Predictions of a model fitted to DFT for materials that may not exist (not calculations):

Crystal; Method; Unrelaxed interfacial cleavage energy [J m-2]
SnO monolayer on a Fe(100) electrode; ML-r2SCAN+rVV10; 1.75
PdSe2 monolayer on a Pd(110) electrode; ML-r2SCAN+rVV10; 1.90